Estimated by a model fitted to DFT

Formula, Symmetry, System, Method, Migration barrier [eV]
zinc-blende ZnS, F-43m, "vanadium diffusing interstitially, doubly positive", ML-estimated r²SCAN, 1.26
monoclinic HfO2, P2_1/c, "Ru diffusing interstitially, triply positive", surrogate r²SCAN, 3.36
ZnTe, F-43m, "Ti migration by the vacancy mechanism, zinc-blende, on Zn's site, paired with a vacancy of Zn, charge -2", ML-estimated r²SCAN, 1.46
AlN, P63mc, "vanadium migration by the interstitial mechanism, wurtzite, charge +1", ML-r²SCAN, 2.37